Estimates for ideal, clean interfaces

| Compound | Theory | Remark | Ideal work of separation (W_sep) [J/m²] |
|---|---|---|---|
| dititanium nitride (110)/platinum(100) | surrogate r2SCAN+rVV10 | - | 6.12 |
| HfRu(111)/cubic gallium nitride (110) | surrogate r2SCAN+rVV10 | this method failed a lab check: work of separation | 2.88 |
| Pt₂Ge(10-10)/cesium lead fluoride (100) | surrogate r2SCAN+rVV10 | this method failed a lab check: work of separation | 0.69 |
| Pnma Pt3Ge2(001) on Fm-3m Co2MnSn(111) | surrogate r2SCAN+rVV10 | - | 3.28 |
| vanadium dihydride (111)/lead selenide (111) | surrogate r2SCAN+rVV10 | this method failed a lab check: work of separation | 0.46 |
| PrCd(111)/LaRh₂(111) | surrogate r2SCAN+rVV10 | - | 3.19 |
| Nb₅Te₄(110)/bismuth iridate (100) | surrogate r2SCAN+rVV10 | - | 1.26 |
| ditantalum nitride (10-10)/magnesium(10-10) | surrogate r2SCAN+rVV10 | - | 2.71 |